Calculated results with some random noise added

Within approximate r2SCAN, In migration by the interstitial mechanism in BN (F-43m) (zinc-blende, charge +1) is found to have a long-range migration barrier (in all three dimensions) of 6.31 eV.

S migration by the interstitial mechanism in Y2O3 (Ia-3) (bixbyite, charge -2) was studied in approximate HSE06 (remark: In r2SCAN a form with the displaced host atom further from the guest, or the host further rearranged, lies up to 1.1 eV below the lowest compact form), where its migration energy (in all three dimensions) equals 1.56 eV.